Within ML-DFT-r2SCAN, tetragonal AuRu<sub>4</sub>Zr<sub>5</sub> (space group P4/mmm, #123) is found to have a ħω_p of 3.85 eV.
Within ML-DFT-r2SCAN, tetragonal AlTa<sub>4</sub>Si (space group I422, #97) is found to have a ħω_p of 3.51 eV.
Within ML-r2SCAN+rVV10, In6Se3S2 (space group R-3m) is found to have a ħω_p of 2.87 eV.
Within ML-DFT-r2SCAN, orthorhombic Pt<sub>2</sub>Ni<sub>3</sub>Fe (space group Cmmm, #65) is found to have a ħω_p of 5.73 eV.